Estimates for ideal, clean interfaces

[ML-estimated r2SCAN+rVV10] Ni(111) on a Hf2N2S(0001) substrate (remark: this method failed a lab check: work of separation): ideal work of separation (W_sep) = 2.4 J/m^2
[ML-estimated r2SCAN+rVV10] CsAu(110) on a tetragonal PbTiO3(100) substrate: ideal work of separation (W_sep) = 0.71 J/m^2
[ML-estimated r2SCAN+rVV10] V3B4(112) on a β-MoTe2(001) substrate: ideal work of separation (W_sep) = 0.95 J/m^2
[ML-estimated r2SCAN+rVV10] Os(0001) on a trigonal SiO2(10-11) substrate (remark: this method failed a lab check: work of separation): ideal work of separation (W_sep) = 2.55 J/m^2
[ML-estimated r2SCAN+rVV10] Fm-3m ScAs(100) on P-6m2 TaN(10-10): ideal work of separation (W_sep) = 0.95 J/m^2
[ML-estimated r2SCAN+rVV10] K(110) on an aluminium diboride-structured YB2(10−11) substrate (remark: this method has passed no lab check, and failed one on pairs that react): separation work = 0.77 J/m^2
[ML-estimated r2SCAN+rVV10] Mg(0001) on a hexagonal CdSe(0001)A substrate (remark: this method failed a lab check: work of separation): ideal work of separation (W_sep) = 1.06 J/m^2
[ML-estimated r2SCAN+rVV10] PrPt2(111) on an ε-GaSe(0001) substrate (remark: this method failed a lab check: work of separation): ideal work of separation (W_sep) = 1.05 J/m^2
[ML-estimated r2SCAN+rVV10] TiIr3(100) on a Mo(110) substrate: ideal work of separation (W_sep) = 5.9 J/m^2
[ML-estimated r2SCAN+rVV10] NiSi2(111) on a SrZn2As2(10-11) substrate (remark: this method failed a lab check: work of separation): ideal work of separation (W_sep) = 0.88 J/m^2
[ML-estimated r2SCAN+rVV10] MgPd(111) on a cubic GaN(110) substrate (remark: this method failed a lab check: work of separation): ideal work of separation (W_sep) = 1.93 J/m^2
[ML-estimated r2SCAN+rVV10] Nb2GaC(0001) on a Ti3InN(111) substrate: ideal work of separation (W_sep) = 4.11 J/m^2
[ML-estimated r2SCAN+rVV10] Rb2Se3(010) on an AgLaOS(001) substrate: ideal work of separation (W_sep) = 0.97 J/m^2
[ML-estimated r2SCAN+rVV10] P6/mmm TaB2(10-11) on Pnnm PtGe2(110): ideal work of separation (W_sep) = 2.05 J/m^2
[ML-estimated r2SCAN+rVV10] P6/mmm ThNi2(0001) on Fm-3m YH2(111): ideal work of separation (W_sep) = 2.68 J/m^2
[ML-estimated r2SCAN+rVV10] WN(10-10) on a cubic GaN(110) substrate (remark: this method failed a lab check: work of separation): ideal work of separation (W_sep) = 1.12 J/m^2
[ML-estimated r2SCAN+rVV10] Cmcm HfTe5(010) on P6/mmm YGa2(11-20): ideal work of separation (W_sep) = 1.06 J/m^2
[ML-estimated r2SCAN+rVV10] Sr(111) on HfN(001) (rock salt structure) (remark: this method has passed no lab check, and failed one on pairs that react): separation work = 1.05 J/m^2
[ML-estimated r2SCAN+rVV10] P4/mmm FePd(001) on I41/amd Mo2N(101): ideal work of separation (W_sep) = 4.94 J/m^2
[ML-estimated r2SCAN+rVV10] CoGa3(111) on a LaGa2(0001) substrate: ideal work of separation (W_sep) = 2.57 J/m^2
[ML-estimated r2SCAN+rVV10] TaTe4(100) on a CuAlSe2(110) substrate (remark: this method failed a lab check: work of separation): ideal work of separation (W_sep) = 0.28 J/m^2
[ML-estimated r2SCAN+rVV10] BaHfN2(001) on a HfSiO4(110) substrate: ideal work of separation (W_sep) = 0.56 J/m^2
[ML-estimated r2SCAN+rVV10] AgGaSe2(101) on a NiF2(110) substrate: ideal work of separation (W_sep) = 0.64 J/m^2
[ML-estimated r2SCAN+rVV10] ScAlN2(110) [wurtzite (10-10)] on a Sr2Nb2O7(010) substrate: ideal work of separation (W_sep) = 1.36 J/m^2
[ML-estimated r2SCAN+rVV10] orthorhombic CaSnO3(010) on a SrHfO3(101) substrate: ideal work of separation (W_sep) = 3.17 J/m^2
[ML-estimated r2SCAN+rVV10] P4/mmm NbRu(111) on Pbam Ru5Si3(110): ideal work of separation (W_sep) = 5.23 J/m^2
[ML-estimated r2SCAN+rVV10] NbRu(111) on a Gd2BiO2(101) substrate: ideal work of separation (W_sep) = 2.72 J/m^2
[ML-estimated r2SCAN+rVV10] Co2MnSi(111) on an In(001) substrate: ideal work of separation (W_sep) = 2.75 J/m^2
[ML-estimated r2SCAN+rVV10] TaTe2(20-1) on a Ni2Ge(100) substrate: ideal work of separation (W_sep) = 1.09 J/m^2
[ML-estimated r2SCAN+rVV10] I4/mmm Pt2Si(101) on I4/mmm Ca4Bi2O(001) (remark: this method failed a lab check: work of separation): ideal work of separation (W_sep) = 1.53 J/m^2
[ML-estimated r2SCAN+rVV10] Pnnm InS(101) on C2/m Al2O3(100): ideal work of separation (W_sep) = 0.39 J/m^2
[ML-estimated r2SCAN+rVV10] Pb(001) on a Zr-terminated orthorhombic perovskite-structured SrZrO3(101) substrate (remark: this method failed a lab check: a work of adhesion's change between two substrates): separation work = 0.6 J/m^2